Machine-learning estimates, not calculations

When the Sb_Hf-Sr_Zr associate in ordered Hf0.5Zr0.5O2 (Pc) (an ordered alloy) is calculated with ML-predicted HSE06, the pairing energy (Sb_Hf (q = +1) + Sr_Zr (q = 0) ⇌ (Sb_Hf–Sr_Zr) (q = +1), isolated defects minus complex) is 0.34 eV.
When C migration by the vacancy mechanism in GeO2 (P3121) (α-quartz, on O's site, paired with a vacancy of O, charge +2) is calculated with ML-estimated HSE06, the migration barrier is 2.67 eV.
We ran estimated HSE06 on the C_In-Ta_In associate in bixbyite In2O3 (Ia-3) (remark: shallow levels aren't counted) and found that its triple donor level (3+/2+) below Ec is 0.16 eV.
When the Fe_Al-S_O associate in alpha-Al2O3 is calculated with ML-predicted HSE06, the pairing energy (Fermi energy at mid-gap, isolated defects minus complex) is 0.61 eV.
We ran ML-HSE06 on Ag on Hf's site next to Nb on Hf's site in HfO2 (Pca21) (remark: shallow levels aren't counted) and found that its acceptor level (0/-) above Ev is 1.46 eV.
We ran ML-HSE06 on the V_Si-Be_i associate in sinoite (Si2N2O) and found that its pairing energy (V_Si (q = -3) + Be_i (q = +2) ⇌ (V_Si–Be_i) (q = -1), isolated defects minus complex) is 6 eV.
When the Al_Si-Au_Si associate in Si is calculated with ML-estimated HSE06, the pairing energy (neutral pair from neutral constituents, isolated defects minus complex) is 1.33 eV.
When the Cl_C-Ti_Si associate in 4H-SiC is calculated with ML-predicted HSE06, the pairing energy (Cl_C (q = +2) + Ti_Si (q = 0) ⇌ (Cl_C–Ti_Si) (q = +2), isolated defects minus complex) is 1.46 eV.
When Ga on As's site next to Mg on Ga's site in zinc-blende GaAs (F-43m) is calculated with estimated HSE06 (remark: shallow levels aren't counted), the acceptor level (0/-) above Ev is 0.54 eV.
When the Sn_Zr-Y_Zr associate in monoclinic ZrO2 (P21/c) is calculated with surrogate HSE06 (remark: shallow levels aren't counted), the acceptor level (0/-) above Ev is 0.66 eV.
When the Nb_Zn-Si_O associate in ZnO is calculated with ML-HSE06, the pairing energy (Nb_Zn (q = +1) + Si_O (q = 0) ⇌ (Nb_Zn–Si_O) (q = +1), isolated defects minus complex) is 0.68 eV.
We ran ML-HSE06 on the Si_C-Mn_i associate in diamond (C) and found that its pairing energy (Si_C (q = 0) + Mn_i (q = +1) ⇌ (Si_C–Mn_i) (q = +1), isolated defects minus complex) is 0.47 eV.
When Zn on Al's site next to Zn on Al's site in wurtzite AlN (P63mc) is calculated with ML-estimated HSE06, the pairing energy (Zn_Al (q = 0) + Zn_Al (q = 0) ⇌ (Zn_Al–Zn_Al) (q = 0), isolated defects minus complex) is 0.17 eV.
When the Cd_Si-V_N associate in β-Si3N4 is calculated with ML-estimated HSE06, the pairing energy (Cd_Si (q = -2) + V_N (q = +1) ⇌ (Cd_Si–V_N) (q = -1), isolated defects minus complex) is 3.67 eV.
When the Cd_In-Li_i associate in InP is calculated with ML-estimated HSE06, the pairing energy (Cd_In (q = -1) + Li_i (q = +1) ⇌ (Cd_In–Li_i) (q = 0), isolated defects minus complex) is 0.43 eV.
We ran ML-r2SCAN on Sn diffusing interstitially in GaP (q=0) and found that its migration barrier is 0.89 eV.
We ran surrogate HSE06 on the Hf_Ga-F_i associate in GaN (remark: shallow levels aren't counted) and found that its donor level (+/0) below Ec is 2.97 eV.
When Sc on La's site next to Sr on La's site in hexagonal La2O3 (P-3m1) is calculated with ML-estimated HSE06, the pairing energy (neutral pair from neutral constituents, isolated defects minus complex) is 0.4 eV.
We ran ML-estimated HSE06 on the I–vacancy pair moving on the Se sublattice in ZnSe (q=+1) and found that its migration barrier is 2.39 eV.
We ran ML-predicted HSE06 on the Hf_Sn-H_i associate in rutile SnO2 and found that its pairing energy (Hf_Sn (q = 0) + H_i (q = +1) ⇌ (Hf_Sn–H_i) (q = +1), isolated defects minus complex) is 0.15 eV.
When Sb migration by the interstitial mechanism in YF3 (Pnma) (orthorhombic, charge +3) is calculated with surrogate HSE06, the migration barrier is 1.72 eV.
When Ag on Al's site next to Br on O's site in rhombohedral LaAlO3 (R-3c) is calculated with surrogate HSE06, the pairing energy (Ag_Al (q = +1) + Br_O (q = +3) ⇌ (Ag_Al–Br_O) (q = +4), isolated defects minus complex) is 0.79 eV.
When the Br_Sb-Y_Ga associate in GaSb is calculated with surrogate HSE06, the pairing energy (Fermi energy at the valence band edge, isolated defects minus complex) is 0.45 eV.
We ran surrogate HSE06 on a F dopant on an O site neighboring vanadium at an interstitial site in α-quartz SiO2 (P3221) (remark: shallow levels aren't counted) and found that its donor level (+/0) above Ev is 4.63 eV.
We ran surrogate HSE06 on the B_Si-F_Si associate in zincblende Si0.5Ge0.5 (F-43m) (an ordered alloy) and found that its pairing energy (Fermi energy at mid-gap, isolated defects minus complex) is 0.45 eV.
We ran estimated HSE06 on the Cl_N-Si_N associate in h-BN and found that its pairing energy (Cl_N (q = +2) + Si_N (q = -1) ⇌ (Cl_N–Si_N) (q = +1), isolated defects minus complex) is 2.44 eV.
When O diffusing interstitially in C54 TiSi2 (Fddd) is calculated with estimated r2SCAN, the migration barrier is 1.07 eV.
When the F–vacancy pair moving on the O sublattice in wurtzite BeO (P63mc) (q=+3) is calculated with ML-estimated r2SCAN, the migration barrier is 2 eV.
We ran ML-predicted HSE06 on the Ag_Ti-Cl_O associate in anatase TiO2 (remark: shallow levels aren't counted) and found that its transition level (6+/2+) above Ev is 0.91 eV.
We ran estimated HSE06 on the Al_Ga-Cu_i associate in monoclinic Ga2O3 and found that its pairing energy (Al_Ga (q = 0) + Cu_i (q = +1) ⇌ (Al_Ga–Cu_i) (q = +1), isolated defects minus complex) is 0.04 eV.